Estimates, from a fitted model

# ML-estimated bulk modulus B [GPa]; ML-estimated volume per atom V₀ [Å³]; ML-estimated total thermal conductivity [W/(m K)]
Y2GeBr2: 31.5 29 1.79
Nb2SiN3 (space group Immm): 255 10.8 18.2
Ir3In7: 118 20 13.4
CoCu: 155 11.5 106
Rh5Sm2: 147 17.6 17.3
LiMn3MgAs3: 48.1 19.7 4.16
Tb1.46Dy0.54Ti2O7: 197 11.9 1.61
CdPbO2: 66 16.3 2.51
BOI: 12.9 25 4.58
GaP3: 66 17.9 5.8
Cs2SCl6: 13.3 30 0.67
Fe3Na5Si2S11: 36.4 22 1.56
Ti2KSe: 45.7 23 3.15
Er2Sb2O7 (space group Fd-3m, #227): 169 12.9 2.37
SPtO4: 28.2 14.0 6.6
FeBi2S4: 40.0 23 1.09